# A fitted model's guesses for possibly hypothetical materials

With ML-r²SCAN+rVV10 with HSE06 band edges, we obtain for gold replacing sulfur in SnS (#62) (remark: further charges may be stable) a (1+/0) donor level above the valence band of 0.21 eV. Calculations on sulfur replacing arsenic in FeSi₄As₄ (#1) with ML-r²SCAN with HSE06 band edges (remark: further charges may be stable) yield a (1+/0) donor level above the valence band of 1.69 eV. With ML-DD-RSH-CAM, we obtain for a native gallium interstitial in GaAlSb₂ (#115) (remark: further charges may be stable) a (1+/0) donor level above the valence band of 1.19 eV. Calculations on a lithium vacancy in Li₄SiS₄ (#63) with ML-r²SCAN with HSE06 band edges (remark: further charges may be stable) yield a (1+/0) donor level above the valence band of 0.57 eV. Calculations on lanthanum replacing calcium in SrCaO₂ (#141) with ML-r²SCAN with HSE06 band edges (remark: further charges may be stable) yield a (1+/0) donor level above the valence band of 5.03 eV. With ML-DD-RSH-CAM, we obtain for O vacancy in Tl2Mo3O12 (R-3) (remark: further charges may be stable) a (1+/0) donor level above the valence band of 4.04 eV. With ML-HSE06, we obtain for praseodymium replacing radium in RaSi₇N₁₀ (#9) (remark: further charges may be stable; 4f levels left out) a (1+/0) donor level above the valence band of 3.96 eV. With ML-HSE06, we obtain for interstitial O in ZrW2O8 (P213) (remark: further charges may be stable) a (1+/0) donor level above the valence band of 2.00 eV. Calculations on interstitial H in TiO2 (C2/m) with ML-HSE06 (remark: further charges may be stable) yield a (1+/0) donor level above the valence band of 3.93 eV. With ML-HSE06, we obtain for molybdenum replacing vanadium in V₂O₅ (#12) (remark: further charges may be stable) a (1+/0) donor level above the valence band of 2.51 eV. With ML-r²SCAN with HSE06 band edges, we obtain for fluorine replacing oxygen in Y₂MoO₇ (#14) (remark: further charges may be stable) a (1+/0) donor level above the valence band of 2.69 eV. Calculations on interstitial Y in YOCl (R-3m) with ML-r²SCAN with HSE06 band edges (remark: further charges may be stable) yield a (1+/0) donor level above the valence band of 5.25 eV.